A fitted model's guesses for real and hypothetical materials (not simulated directly):

tetragonal SrMgPtGa₂ [P4/nmm, tetragonal]
functional: ML-r2SCAN meta-GGA
13 component of the elastic stiffness tensor in Voigt notation: 56 GPa

dyscrasite (Ag₃Sb) [Pmm2, orthorhombic]
functional: ML-r2SCAN meta-GGA
13 component of the elastic stiffness tensor in Voigt notation: 73 GPa

tetragonal Al₇SbP₂ [I4/mmm, tetragonal]
functional: ML-r2SCAN meta-GGA
13 component of the elastic stiffness tensor in Voigt notation: 53 GPa

tetragonal Y₂MgRh [P4/mmm, tetragonal]
functional: ML-r2SCAN meta-GGA
13 component of the elastic stiffness tensor in Voigt notation: 48 GPa

orthorhombic Pr₃Ni [Pnma, orthorhombic]
functional: ML-r2SCAN meta-GGA
13 component of the elastic stiffness tensor in Voigt notation: 29 GPa

hexagonal DyCu₃Ga₂ [P6/mmm, hexagonal]
functional: ML-r2SCAN meta-GGA
13 component of the elastic stiffness tensor in Voigt notation: 79 GPa

AlTl2Zn3Bi3 [P63/mmc]
functional: ML-r2SCAN meta-GGA
13 component of the elastic stiffness tensor in Voigt notation: 28 GPa

monoclinic La₂IrPdP₂ [Cm, monoclinic]
functional: ML-r2SCAN meta-GGA
13 component of the elastic stiffness tensor in Voigt notation: 80 GPa

monoclinic Sm₂EuCaO₅ [P2₁/c, monoclinic]
functional: ML-r2SCAN meta-GGA
13 component of the elastic stiffness tensor in Voigt notation: 82 GPa

monoclinic Y₃GaS [P2₁/m, monoclinic]
functional: ML-r2SCAN+rVV10
13 component of the elastic stiffness tensor in Voigt notation: 42 GPa

LaIrGeAl [Cmcm]
functional: ML-r2SCAN meta-GGA
13 component of the elastic stiffness tensor in Voigt notation: 83 GPa

rhombohedral LaY₃Al₄InCo [R3̄m, rhombohedral]
functional: ML-r2SCAN meta-GGA
13 component of the elastic stiffness tensor in Voigt notation: 41 GPa

triclinic Zr₄Ti₇PdC₉ [P1̄, triclinic]
functional: ML-r2SCAN meta-GGA
13 component of the elastic stiffness tensor in Voigt notation: 115 GPa

orthorhombic BaOsIrB₂ [Cccm, orthorhombic]
functional: ML-r2SCAN meta-GGA
13 component of the elastic stiffness tensor in Voigt notation: 54 GPa

tetragonal SrSc₂Ir₂B [P4/mmm, tetragonal]
functional: ML-r2SCAN meta-GGA
13 component of the elastic stiffness tensor in Voigt notation: 42 GPa

orthorhombic Ba₂Bi₂Si [Cmcm, orthorhombic]
functional: ML-r2SCAN meta-GGA
13 component of the elastic stiffness tensor in Voigt notation: 20 GPa